Surrogate-model predictions

Ag(110)/Sr$_2$Sn(001) junction
functional: ML-predicted r2SCAN+rVV10
remark: this method failed a lab check: work of separation
work of separation: 1.37 J/m²